Surrogate-model predictions

When the Rb2TeCl6 (111) [Fm-3m]/CaCd2P2 (0001) [P-3m1] interface is calculated with estimated r2SCAN+rVV10, the W_sep is 0.44 J/m^2.
We ran estimated r2SCAN+rVV10 on the Nb (110) [Im-3m]/Au (100) [Fm-3m] interface and found that its W_sep is 3.91 J/m^2.
We ran estimated r2SCAN+rVV10 on the Pt (111) [Fm-3m]/YAlO3 (110) [Pnma] interface (remark: this method failed a lab check: work of separation) and found that its W_sep is 1.28 J/m^2.
We ran estimated r2SCAN+rVV10 on the Li (110) [Im-3m]/LaVO4 (001) [P21/c] interface (remark: this method failed a lab check: work of separation) and found that its W_sep is 1.48 J/m^2.
We ran estimated r2SCAN+rVV10 on the WB2 (0001) [P63/mmc]/ZrO2 (110) [Fm-3m] interface (remark: this method failed a lab check: work of separation) and found that its W_sep is 2.24 J/m^2.
When the Na (110) [Im-3m]/ZrMo2 (110) [Fd-3m] interface is calculated with estimated r2SCAN+rVV10, the W_sep is 1.29 J/m^2.
When the Zr5Te4 (110) [I4/m]/Hf3Ge2 (111) [P4/mbm] interface is calculated with estimated r2SCAN+rVV10, the W_sep is 1.97 J/m^2.
We ran estimated r2SCAN+rVV10 on Fd-3m TiW(110) [bcc (110)] on Fd-3m YPt2(110) and found that its W_sep is 4.3 J/m^2.